Estimates for ideal, clean interfaces

Pm-3m PaIr₃ (110)/Pnma LaYO₃ (100)
functional: ML-estimated r2SCAN+rVV10
remark: this method failed a lab check: work of separation
work of separation: 2.7 J/m²

Pnma TiSi (210)/P2₁3 RuGe (100)
functional: ML-estimated r2SCAN+rVV10
remark: this method failed a lab check: work of separation
work of separation: 3.4 J/m²